Neural-network predictions for real and hypothetical materials (not calculations).

At the ML-r2SCAN level, Co9CaLa2 (space group R-3m) shows an estimated bandgap energy of 0.00 eV.
At the ML-r2SCAN level, BaI2·2H2O (space group C2/c) shows an effective mass of a hole (m*h) of 1.42 m₀.
According to ML-r2SCAN, PrAs (space group Fm-3m) has a formation energy per atom of -1.77 eV per atom.
At the ML-r²SCAN+rVV10 level, SnTl2Se3 (space group P21/c) shows a modulus of elasticity in shear of 8.9 GPa.
According to ML-r²SCAN+rVV10, the Ti3Al(10-10)/CaGa4O7(100) interface (remark: this method failed a lab check) has a work of interfacial separation of 3.62 J/m².
At the ML-r2SCAN level, CeAgTlSe3 (space group Cmcm) shows a formation energy per atom of -1.12 eV per atom.
According to ML-r²SCAN+D3, glassy Te0.75Se0.14Si0.11 (remark: a learned potential made the glass) has an estimated energy gap excluding band tails of 1.03 eV.
According to ML-r2SCAN, BaCu2P2O8 (space group R-3m) has a r2SCAN electronic dielectric constant of 3.53.
According to ML-DD-r²SCANH with spin-orbit coupling, Y7Pu7ZrMoO40 (space group Cc) has an estimated bandgap energy of 3.25 eV.
According to ML-HSE06, a substitutional Ni impurity at the Be site in BeO (space group P42/mnm) (remark: further charges may be stable) has a (0/-) CTL above the VBM of 5.80 eV.
According to ML-DD-RSH-CAM, a substitutional Tb impurity at the Sr site in NbSrSbO6 (space group P-31c) (remark: further charges may be stable; 4f levels left out) has a (+/0) CTL above the VBM of 5.13 eV.
At the ML-r2SCAN level, Dy3LaS6 (space group P21/m) shows a lattice contribution to the thermal conductivity at 300 K (directional average, single isotope per element, r2SCAN + BTE) of 3.3 W m⁻¹ K⁻¹.
At the ML-r²SCAN with HSE06 band edges level, a MoNi4 contact on BeTe(001) (remark: this method failed a lab check) shows an n-SBH of 2.18 eV.
At the ML-r2SCAN level, SrLu2Cd3Te7 (space group Pnma) shows a total (electronic + ionic) dielectric constant of 16.4.
At the ML-r²SCAN+rVV10 level, Rh5O4 (space group P1) shows a modulus of elasticity in shear of 74 GPa.
At the ML-r²SCAN+rVV10 level, the Fe3Al(110)/BaZrO3(100) interface (remark: this method failed a lab check) shows a work of interfacial separation of 1.51 J/m².